Surrogate-model predictions

[ML-predicted r²SCAN+rVV10] P63/mmc Tb(10-11) on Fm-3m SrF2(111) (remark: this method failed a lab check: work of separation): ideal work of separation (W_sep) = 0.58 J/m^2